Summary
CsCoO3
ML-estimated Knoop hardness: 1.70 GPa
Summary
Zr₂Dy₂O₇
ML-estimated Knoop hardness: 7.9 GPa
Summary
Ga₀.₈₄Sn₀.₁₆Pd
ML-estimated Knoop hardness: 3.49 GPa